crystal & space group & theory & result \\
\hline
Fe2MoO6 & Pnnm, No. 58 & ML-r²SCAN+U & first-order pressure coefficient of the electronic gap -9 meV/GPa \\
Cs4Sb2O5 & Cm, No. 8 & ML-r²SCAN+rVV10 & highest Γ-point LO phonon wavenumber 722 cm^-1 \\